Al$_{3}$Sc (111)/Ta-terminated TaN (0001) (ε-TaN structure) interface by ML-r²SCAN+rVV10 (remark: this method failed a lab check) -> W$_{sep}$ 4.53 J m-2